Estimates from a network trained on simulations for real and hypothetical materials:

## Li2O2 (space group P63/mmc), hydrogen interstitial
ML-r2SCAN with HSE06 band edges results
remark: further charges may be stable
transition level above valence band (0/-1): 1.48 eV

## monolayer WSSe (Se side down) on HfTe2
ML-r2SCAN+rVV10 results
unrelaxed work of separation: 0.27 J/m²

## amorphous Zn0.52Mg0.28Ge0.2O1.2
ML-r2SCAN+rVV10 results
remark: a learned potential made the glass
density: 4.64 g/cm³

## CaHfGe2O7 (space group Pmc21)
ML-GW (G0W0@r2SCAN) results
estimated band gap: 6.25 eV